Machine-learning estimates, not calculations

ML-predicted r²SCAN+rVV10 predicts that Hf₂Ge (112) deposited on MgB₉N (0001) (remark: this method failed a lab check: work of separation) has a separation work of 3.9 J/m2. ML-predicted r²SCAN+rVV10 predicts that Cu₃TaSe₄ (110) deposited on ZnGeP₂ (110) has a separation work of 0.9 J/m2. ML-predicted r²SCAN+rVV10 gives Hf₅Te₄ (110) deposited on Ga (100) a separation work of 1.2 J/m2. ML-predicted r²SCAN+rVV10 gives R-3m LiPb(11-20) on Pnma MoGe2(001) a separation work of 1.9 J/m2. ML-predicted r²SCAN+rVV10 gives P63/mmc Zr(0001) on Cmcm ZrSi2(021) a separation work of 3.7 J/m2. ML-predicted r²SCAN+rVV10 gives CaAg (010) deposited on LuIr₂ (111) a separation work of 2.9 J/m2. ML-predicted r²SCAN+rVV10 gives Ti₂O (0001) deposited on V₃Ge (100) a separation work of 4.4 J/m2. ML-predicted r²SCAN+rVV10 gives BaNbO₃ (100) deposited on ZrN (100) a separation work of 1.7 J/m2. ML-predicted r²SCAN+rVV10 gives Pt (110) deposited on Nb₅Se₄ (100) a separation work of 2.6 J/m2. ML-predicted r²SCAN+rVV10 gives Fm-3m NdTe(100) on Fm-3m KI(100) (remark: this method failed a lab check: work of separation) a separation work of 0.2 J/m2. ML-predicted r²SCAN+rVV10 gives KAgO (110) deposited on Rh₂O₃ (100) a separation work of 1.1 J/m2. ML-predicted r²SCAN+rVV10 gives the VB (111)/Pt (111) interface (remark: this method has passed no lab check, and failed one on pairs that react) an ideal work of separation (W_sep) of 4.9 J/m2. ML-predicted r²SCAN+rVV10 predicts that I4/mmm In(110) on P4/n SrBr2(100) (remark: this method failed a lab check: work of separation) has a separation work of 0.4 J/m2. ML-predicted r²SCAN+rVV10 gives TaSi₂ (0001) deposited on RuAl₂ (001) (remark: this method failed a lab check: work of separation) a separation work of 4.4 J/m2. ML-predicted r²SCAN+rVV10 gives polar orthorhombic ZrO₂ (100) deposited on NdBO₃ (101) a separation work of 1.7 J/m2. ML-predicted r²SCAN+rVV10 predicts that Al (100) deposited on MgAl₂Se₄ (0001) (remark: this method failed a lab check: work of separation) has a separation work of 0.2 J/m2.